Machine-learning estimates, not calculations

Task: estimate the estimated HSE06 result for K on Ga's site next to Li on Ga's site in β-Ga2O3 (remark: shallow levels aren't counted).
Answer: ε(0/-1) − E_V 1.89 eV